Rough figures, taken from calculations and perturbed at random

At the approximate hybrid DFT (HSE06) level, a B substitutional complexed with a Ni interstitial (B$_{\mathrm{Si}}$–Ni$_{\mathrm{i}}$) in Si shows a binding energy (positive if they attract) (B_Si(-1) + Ni_i(0) → B_Si–Ni_i(-1)) of 0.14 eV. At the approximate hybrid DFT (HSE06) level, a Ga-for-Ge substitution complexed with a N-for-O substitution (GaGe–NO) in rutile GeO$_2$ shows a binding energy (positive if they attract) (Ga_Ge(-1) + N_O(0) → Ga_Ge–N_O(-1)) of -0.49 eV. At the approximate hybrid DFT (HSE06) level, an Al-for-La substitution complexed with a N-for-O substitution (AlLa–NO) in hexagonal La$_2$O$_3$ (remark: the host may rearrange around Al_La–N_O(+7); Al_La–N_O(+7) may not be converged; the host may rearrange around N_O(+7); N_O(+7) may not be converged) shows a binding energy (positive if they attract) (Al_La(0) + N_O(+7) → Al_La–N_O(+7)) of 1.56 eV. At the approximate hybrid DFT (HSE06) level, a Si-for-Y substitution complexed with a missing Y atom (SiY–VY) in bixbyite O$_3$Y$_2$ (remark: the host may rearrange around Si_Y–v_Y(-4); Si_Y–v_Y(-4) may not be converged) shows a binding energy (positive if they attract) (Si_Y(-1) + v_Y(-3) → Si_Y–v_Y(-4)) of 0.22 eV.